Learned estimates of DFT results for materials that may not exist (not calculations).

Al<sub>2</sub>Nb<sub>2</sub>Be<sub>3</sub>SrO<sub>12</sub> [Pm] was studied in ML-DFT-r2SCAN, where its predicted least direct gap slope with log volume equals -1.14 eV.

Within ML-r²SCAN+U, Co<sub>3</sub>V<sub>2</sub>O<sub>8</sub> [C2/m] is found to have a predicted least direct gap slope with log volume of 2.26 eV.

Be<sub>2</sub>TeO<sub>5</sub> [P1] was studied in ML-r²SCAN+rVV10, where its predicted least direct gap slope with log volume equals -4.20 eV.

Ti<sub>3</sub>Ba<sub>6</sub>Te<sub>2</sub>O<sub>18</sub> [Imm2] was studied in ML-DFT-r2SCAN, where its predicted least direct gap slope with log volume equals -2.20 eV.

EuRbAsS<sub>3</sub> [P2<sub>1</sub>/c] was studied in ML-r²SCAN+rVV10, where its predicted least direct gap slope with log volume equals 0.58 eV.

PtMgY<sub>2</sub>O<sub>6</sub> [P1] was studied in ML-DFT-r2SCAN, where its predicted least direct gap slope with log volume equals -2.71 eV.

Within ML-DFT-r2SCAN, Ag<sub>6</sub>Al<sub>3</sub>ScB<sub>2</sub>S<sub>12</sub> [Cmm2] is found to have a predicted least direct gap slope with log volume of 0.06 eV.

Within ML-r²SCAN+rVV10, Rb2Ca2PdCl8 [Fdd2] is found to have a predicted least direct gap slope with log volume of 0.57 eV.

NaRbCs<sub>4</sub>As<sub>2</sub> [P-6m2] was studied in ML-r²SCAN+rVV10, where its predicted least direct gap slope with log volume equals -2.49 eV.

Within ML-r²SCAN+rVV10, TiHf<sub>3</sub>Ge<sub>4</sub>Se<sub>24</sub> [Cmm2] is found to have a predicted least direct gap slope with log volume of 1.19 eV.

Within ML-DFT-r2SCAN, NbInSr<sub>2</sub>O<sub>6</sub> [C2/m] is found to have a predicted least direct gap slope with log volume of -5.18 eV.

ScAg5SnS5 [C2/c] was studied in ML-DFT-r2SCAN, where its predicted least direct gap slope with log volume equals 2.38 eV.